{"compound": "Rb2NaRhCl6", "space_group": "P-3m1", "method": "ML-r²SCAN and r²SCAN+rVV10", "static relative permittivity": 5.42}
{"compound": "ZnFeCo2Pt2", "space_group": "No. 31", "system": "(011) slab", "method": "ML-r2SCAN", "work function Φ [eV]": 4.62}
{"compound": "amorphous Bi41La40Hf19 oxide", "method": "ML-r2SCAN", "remark": "a learned potential made the glass", "ε(0)": 23.2}
{"compound": "amorphous Zr49Si33La18 oxynitride with 22% N", "method": "ML-r2SCAN", "remark": "a learned potential made the glass", "ε(0)": 18.7}